Estimates, from a fitted model

# ML-estimated direct gap [eV]; ML-estimated atomic volume [Å³]; ML-estimated melting point [K]; ML-estimated Debye temperature [K]
LaAgSeO is 2.24 19.79 1700 253